{"formula": "bilayer MnTiTe3", "xc": "ML-r2SCAN+rVV10", "remark": "this method failed a lab check", "energy per unit area required to separate the layers [J m⁻²]": 0.337}
{"formula": "P-3m1 BaMg2As2(0001) covered by Pnma MgB4(100)", "xc": "ML-r2SCAN+rVV10 with HSE06 band edges", "valence band offset ΔEv (positive if lower in the substrate) [eV]": 1.44}